In place of calculations or measurements, all entries below give a machine-learned model's estimate of what the named method would yield. Some random noise has been added.

For reference, the ML-estimated HSE06 neutral binding energy (referenced to the two isolated neutral defects, positive if pairing is favoured) for an interstitial Mn atom adjacent to the Ta interstitial in SiGe, ordered as zinc blende (the real alloy is random) is 0.6 eV.
In this work, the binding energy (neutral pair relative to its separate neutral parts, positive if bound) for the B interstitial in the first coordination shell of the Ta_i defect in Si (Fd-3m) at the ML-estimated HSE06 level is 1.6 eV.
ML-estimated HSE06 puts the sequential binding energy (energy with which the preformed neutral cluster holds one further neutral interstitial) for a vacancy decorated with four Te on adjacent substitutional sites in Si after capturing Cl at an interstitial site at 0.57 eV.
For the vacancy-dopant cluster PV in germanium after capturing the Mo interstitial, the ML-estimated HSE06 interstitial detachment energy (cost of moving the added interstitial far from the cluster, all species neutral) is about 3.6 eV.
In ML-estimated HSE06, the pairwise binding energy associated with Pd occupying one Ge site next to one Bi atom in place of a host Si atom in SiGe (remark: all defects neutral) is 1.49 eV.
We consider a monovacancy with two N and one Be substituted in its first shell in silicon, for which the ML-estimated HSE06 total binding energy (energy released on assembling the neutral cluster from isolated neutral defects) is 6.15 eV.
The neutral complex binding energy for a defect pair in SiGe (F-43m) with Mn occupying one Si site next to an extra B atom between lattice sites, according to ML-estimated HSE06, is 3.60 eV.
The defect binding energy (pair and separate parts all uncharged, positive means bound) obtained with ML-estimated HSE06 for Hf at an interstitial site as a nearest neighbour of the Cd_Ge substitutional defect in Ge is about 1.7 eV.
Applied to the dopant-decorated vacancy SnV in germanium with an extra Pd atom between lattice sites attached (remark: all defects neutral), ML-estimated HSE06 gives the incremental interstitial binding energy as 2.5 eV.
Density functional theory with ML-estimated HSE06 puts the defect-defect binding energy for the 1NN complex of a single Ni interstitial with Ag occupying one Ge site in SiGe, ordered as zinc blende (the real alloy is random) (remark: all defects neutral) at 1.4 eV.
For a pair of adjacent defects in SiGe comprising N substituting for Ge and the Cu_Si substitutional defect (remark: all defects neutral), the ML-estimated HSE06 defect-defect binding energy is 2.0 eV.
What does ML-estimated HSE06 give for the neutral-state binding energy of the nearest-neighbour pair of Cu at a site normally held by Si and one Pt atom in an interstitial position in SiGe, ordered as zinc blende (the real alloy is random)? about 1.81 eV.
When N substituting for Si and a single Nb interstitial on neighbouring sites in Si is treated with ML-estimated HSE06, the association energy (energy released on pairing, with all species neutral) is 2.26 eV.
At the ML-estimated HSE06 level, the trapping energy (energy released when the neutral cluster binds one more neutral interstitial) for the Nb_i defect added to the vacancy-centred Sn3V cluster in germanium is 2.20 eV.
